Rough figures, taken from calculations and perturbed at random

Germanium hopping via vacancies in AlAs (F-43m) (zinc-blende, on Al's site, paired with a vacancy of Al, charge -2) was studied in approximate r2SCAN, where its energy barrier for diffusion (excluding formation) (in all three dimensions) equals 2.24 eV.
A complex of a Hf atom occupying a La site and a Hf_La substitution in hexagonal La2O3 (P-3m1) was studied in approximate HSE06, where its energy gain upon Hf_La(-1) + Hf_La(-1) → Hf_La–Hf_La(-2) equals 0.77 eV.
The N-on-O substitution and the V_O defect on neighbouring sites in orthorhombic Si2N2O was studied in approximate HSE06, where its binding energy for N_O(0) + v_O(0) → N_O–v_O(0) equals -0.19 eV.
A nearest-neighbor pair of a missing oxygen atom and magnesium substituting for hafnium in polar orthorhombic HfO2 was studied in approximate HSE06, where its -1/-2 level relative to the VBM equals 4.55 eV.
Within approximate HSE06, a single Mg atom replacing Si with Mg at a site normally held by Si as its nearest neighbour in alpha-quartz SiO2 (P3221) (remark: Mg_Si–Mg_Si(-3) may not be converged; Mg_Si–Mg_Si can rearrange into a lower defect) is found to have a ε(-2/-3) referenced to the valence band edge of 4.58 eV.
Zinc replacing a gallium atom paired with a gallium vacancy in zinc-blende GaSb (F-43m) was studied in approximate HSE06 (remark: the host may rearrange around Zn_Ga–v_Ga(0)), where its charge-conserving binding energy for Zn_Ga(-1) + v_Ga(-1) + 2 h⁺ → Zn_Ga–v_Ga(0) equals 0.16 eV.
The Sb_Si-Sn_Si complex in diamond cubic Si (Fd-3m) was studied in approximate HSE06, where its binding energy (Fermi level at the conduction band's bottom) equals 0.18 eV.
Within approximate r2SCAN, Ti interstitial carrying total charge +2 in bulk 2H-MoS2 (unpaired electrons: 2) (remark: r2SCAN's barrier changed by -0.16 eV from the smaller supercell to the larger, so it may not be converged in the cell's size) is found to have a migration barrier (within the (0 0 1) plane) of 1.32 eV.